Estimates for ideal, clean interfaces

According to ML-estimated r2SCAN+rVV10, RuAl(100) (Pm-3m) with an Ir(100) (Fm-3m) overlayer has a work of separation of 5.65 J/m².

According to ML-estimated r2SCAN+rVV10, AgMg(110) on an α-silicon nitride-structured Si3N4(10−10) substrate (remark: this method failed its lab check) has a work of separation of 2.22 J/m².

According to ML-estimated r2SCAN+rVV10, MgSb2O6(001) (P4_2/mnm) with a NbTe4(100) (P4/mcc) overlayer (remark: this method failed a lab check: work of separation) has a work of separation of 0.77 J/m².

According to ML-estimated r2SCAN+rVV10, Pnma GdScO3(100) on Cmc21 Bi2SiO5(100) has a work of separation of 2.24 J/m².

According to ML-estimated r2SCAN+rVV10, ThCu2P2(10-11) (P-3m1) with a NiAl(110) (Pm-3m) overlayer (remark: this method failed a lab check: work of separation) has a work of separation of 1.67 J/m².

At the ML-estimated r2SCAN+rVV10 level, TaS3(10-1) (P2_1/m) with a TaP(103) (I4_1md) overlayer shows a work of separation of 0.51 J/m².

At the ML-estimated r2SCAN+rVV10 level, NbSb2(10-1) (C2/m) with a PtCoO2(0001) (R-3m) overlayer shows a work of separation of 3.53 J/m².

At the ML-estimated r2SCAN+rVV10 level, AgMg(110) on a LaScO3(001) substrate (remark: this method failed a lab check: a work of adhesion's change between two substrates) shows a work of separation of 1.33 J/m².

According to ML-estimated r2SCAN+rVV10, PdHg(111) (P4/mmm) with a Sb(0001) (R-3m) overlayer has a work of separation of 1.28 J/m².

At the ML-estimated r2SCAN+rVV10 level, Pnnm NiSb2(101) on C2 Ni5Ge3(100) shows a work of separation of 2.37 J/m².

According to ML-estimated r2SCAN+rVV10, GaSb(110) (F-43m) with a MgB2(10-11) (P6/mmm) overlayer (remark: this method failed a lab check: work of separation) has a work of separation of 1.19 J/m².

At the ML-estimated r2SCAN+rVV10 level, Fm-3m LaS(100) on Fm-3m Li3Sb(100) (remark: this method failed a lab check: work of separation) shows a work of separation of 0.93 J/m².

At the ML-estimated r2SCAN+rVV10 level, K2S(111) (Fm-3m) with an YAg(111) (Pm-3m) overlayer (remark: this method failed a lab check: work of separation) shows a work of separation of 1.03 J/m².

According to ML-estimated r2SCAN+rVV10, TaTe4(100) (P4/mcc) with a Pt2Ge(10-10) (P-62m) overlayer has a work of separation of 1.22 J/m².

At the ML-estimated r2SCAN+rVV10 level, Nb3B2(110) (P4/mbm) with a ThIr5(10-10) (P6/mmm) overlayer shows a work of separation of 5.3 J/m².

At the ML-estimated r2SCAN+rVV10 level, Cs2ZrCl6(100) (Fm-3m) with a NbP(001) (I4_1md) overlayer (remark: this method failed a lab check: work of separation) shows a work of separation of 0.44 J/m².

According to ML-estimated r2SCAN+rVV10, Li(100) (Im-3m) with a ScNi2(111) (Fd-3m) overlayer has a work of separation of 2.11 J/m².

At the ML-estimated r2SCAN+rVV10 level, Fm-3m TbTe(100) on P-3m1 Zr5Te6(10-11) shows a work of separation of 0.56 J/m².

According to ML-estimated r2SCAN+rVV10, YMg(110) (Pm-3m) with a CoSi(110) (P2_13) overlayer has a work of separation of 2.93 J/m².

At the ML-estimated r2SCAN+rVV10 level, ZrRu(110) (Pm-3m) with a VIr3(110) (Pm-3m) overlayer shows a work of separation of 5.3 J/m².

At the ML-estimated r2SCAN+rVV10 level, BaMoO4(101) (I4_1/a) with a Pd(100) (Fm-3m) overlayer (remark: this method failed a lab check: work of separation) shows a work of separation of 0.74 J/m².

At the ML-estimated r2SCAN+rVV10 level, Cu2ZnSiS4(110) (Pmn2_1) with a Ru5Si3(100) (Pbam) overlayer (remark: this method failed a lab check: work of separation) shows a work of separation of 1.72 J/m².

According to ML-estimated r2SCAN+rVV10, P-3m1 ZrS2(0001) on R-3m SrNiF6(10-10) has a work of separation of 0.24 J/m².

At the ML-estimated r2SCAN+rVV10 level, TiPtGe(100) (F-43m) with a FeSi(100) (P2_13) overlayer shows a work of separation of 3.63 J/m².